* crystalline Ru3Zr/a-Al2O3: ML-r2SCAN meta-GGA (remark: a learned potential made the glass) ideal work of separation with unrelaxed surfaces 3.02 J m⁻²
* Sc/a-ZrO2: ML-r2SCAN meta-GGA (remark: a learned potential made the glass) ideal work of separation with unrelaxed surfaces 5.16 J m⁻²
* Ti3Be on amorphous ZrO2 with 2 O/nm² between them: ML-r2SCAN meta-GGA (remark: a learned potential made the glass) ideal work of separation with unrelaxed surfaces 4.46 J m⁻²
* crystalline W3Ru/a-SiO2: ML-r2SCAN meta-GGA (remark: a learned potential made the glass) ideal work of separation with unrelaxed surfaces 1.66 J m⁻²
* Al3Ca on amorphous SiO2: ML-r2SCAN meta-GGA (remark: a learned potential made the glass) ideal work of separation with unrelaxed surfaces 1.60 J m⁻²
* crystalline MoC on amorphous HfSiO4 with 7 O/nm² between them: ML-r2SCAN meta-GGA (remark: a learned potential made the glass) ideal work of separation with unrelaxed surfaces 1.42 J m⁻²
* Rh3Ir/a-Al2O3: ML-r2SCAN meta-GGA (remark: a learned potential made the glass) ideal work of separation with unrelaxed surfaces 1.37 J m⁻²
* crystalline Nb3Tl on amorphous Al2O3 with 2 O/nm² between them: ML-r2SCAN meta-GGA (remark: a learned potential made the glass) ideal work of separation with unrelaxed surfaces 2.26 J m⁻²
* BiFe on amorphous Al2O3: ML-r2SCAN meta-GGA (remark: a learned potential made the glass) ideal work of separation with unrelaxed surfaces 0.11 J m⁻²
* crystalline WZrC2/a-Al2O3: ML-r2SCAN meta-GGA (remark: a learned potential made the glass) ideal work of separation with unrelaxed surfaces 1.44 J m⁻²
* TcTa/a-Al2O3: ML-r2SCAN meta-GGA (remark: a learned potential made the glass) ideal work of separation with unrelaxed surfaces 2.70 J m⁻²
* crystalline TaY on amorphous HfO2 with 2 O/nm² between them: ML-r2SCAN meta-GGA (remark: a learned potential made the glass) ideal work of separation with unrelaxed surfaces 3.91 J m⁻²
* largely disordered SbPb on amorphous ZrO2: ML-r2SCAN meta-GGA (remark: a learned potential made the glass) ideal work of separation with unrelaxed surfaces 0.37 J m⁻²
* crystalline Sc/a-SiO2: ML-r2SCAN meta-GGA (remark: a learned potential made the glass) ideal work of separation with unrelaxed surfaces 4.13 J m⁻²
* crystalline Ta3ZrC4 on amorphous Al2O3 with 4.5 O/nm² between them: ML-r2SCAN meta-GGA (remark: a learned potential made the glass) ideal work of separation with unrelaxed surfaces 2.43 J m⁻²
* Cd3Ru/a-HfO2: ML-r2SCAN meta-GGA (remark: a learned potential made the glass) ideal work of separation with unrelaxed surfaces 0.64 J m⁻²
* crystalline PtRe on amorphous HfO2: ML-r2SCAN meta-GGA (remark: a learned potential made the glass) ideal work of separation with unrelaxed surfaces 2.12 J m⁻²
* BeZr/a-HfO2, with 7 O/nm² at the interface: ML-r2SCAN meta-GGA (remark: a learned potential made the glass) ideal work of separation with unrelaxed surfaces 3.23 J m⁻²
* BaPd/a-SiO2: ML-r2SCAN meta-GGA (remark: a learned potential made the glass) ideal work of separation with unrelaxed surfaces 1.78 J m⁻²
* largely disordered Hf3Ni on amorphous ZrO2: ML-r2SCAN meta-GGA (remark: a learned potential made the glass) ideal work of separation with unrelaxed surfaces 4.64 J m⁻²
* crystalline ScC/a-Al2O3: ML-r2SCAN meta-GGA (remark: a learned potential made the glass) ideal work of separation with unrelaxed surfaces 3.97 J m⁻²
* MoAu on amorphous SiO2: ML-r2SCAN meta-GGA (remark: a learned potential made the glass) ideal work of separation with unrelaxed surfaces 0.21 J m⁻²
* MnRu/a-HfO2: ML-r2SCAN meta-GGA (remark: a learned potential made the glass) ideal work of separation with unrelaxed surfaces 2.15 J m⁻²
* Ca3Ti/a-ZrO2: ML-r2SCAN meta-GGA (remark: a learned potential made the glass) ideal work of separation with unrelaxed surfaces 3.68 J m⁻²
* crystalline Hf3TaN4/a-Al2O3: ML-r2SCAN meta-GGA (remark: a learned potential made the glass) ideal work of separation with unrelaxed surfaces 0.98 J m⁻²
* crystalline HfRe on amorphous HfO2 with 2 O/nm² between them: ML-r2SCAN meta-GGA (remark: a learned potential made the glass) ideal work of separation with unrelaxed surfaces 4.14 J m⁻²
* Pt3Al/a-ZrO2: ML-r2SCAN meta-GGA (remark: a learned potential made the glass) ideal work of separation with unrelaxed surfaces 1.85 J m⁻²
* BaHf/a-SiO2: ML-r2SCAN meta-GGA (remark: a learned potential made the glass) ideal work of separation with unrelaxed surfaces 2.57 J m⁻²
* Zr3Cd/a-SiO2: ML-r2SCAN meta-GGA (remark: a learned potential made the glass) ideal work of separation with unrelaxed surfaces 1.41 J m⁻²
* Ti3In/a-SiO2: ML-r2SCAN meta-GGA (remark: a learned potential made the glass) ideal work of separation with unrelaxed surfaces 1.25 J m⁻²
* Ta3In on amorphous HfO2: ML-r2SCAN meta-GGA (remark: a learned potential made the glass) ideal work of separation with unrelaxed surfaces 1.40 J m⁻²
* largely disordered Mg/a-Al2O3: ML-r2SCAN meta-GGA (remark: a learned potential made the glass) ideal work of separation with unrelaxed surfaces 1.93 J m⁻²